Machine-learning estimates, not calculations

* antiferrodistortive SrTiO3, Ga–Y complex (Ga_O–Y_Sr): ML-predicted HSE06 hybrid DFT binding energy Eb (energy released on pairing) for Ga_O^{0} + Y_Sr^{+1} → (Ga_O–Y_Sr)^{+1} 0.19 eV
* monoclinic HfO2 (P21/c), C–Co complex (C_O–Co_i): ML-HSE06 hybrid DFT binding energy Eb (energy released on pairing) for C_O^{+3} + Co_i^{+2} → (C_O–Co_i)^{+5} -0.41 eV
* GaP, C–Ni complex (C_i–Ni_i): ML-HSE06 hybrid DFT binding energy Eb (energy released on pairing) for C_i^{+1} + Ni_i^{0} → (C_i–Ni_i)^{+1} 0.82 eV
* zinc-blende Si0.5Ge0.5, Al–Al complex (Al_Si–Al_Si), ordered alloy: ML-predicted HSE06 hybrid DFT binding energy Eb (energy released on pairing) for neutral pair from neutral constituents -0.33 eV
* ordered Hf0.5Zr0.5O2 (Pc), La–W complex (La_Zr–W_Zr), ordered alloy: surrogate HSE06 hybrid DFT binding energy Eb (energy released on pairing) for Fermi level at the conduction band minimum -0.13 eV
* AlN, Sc–Ta complex (Sc_Al–Ta_Al): ML-predicted HSE06 hybrid DFT binding energy Eb (energy released on pairing) for Sc_Al^{0} + Ta_Al^{+2} → (Sc_Al–Ta_Al)^{+2} 0.06 eV
* zircon-type HfSiO4, La–P complex (La_Hf–P_O): ML-estimated HSE06 hybrid DFT binding energy Eb (energy released on pairing) for La_Hf^{-1} + P_O^{0} → (La_Hf–P_O)^{-1} 0.16 eV
* 4H-SiC, B–F complex (B_Si–F_C): ML-predicted HSE06 hybrid DFT binding energy Eb (energy released on pairing) for neutral pair from neutral constituents 4.21 eV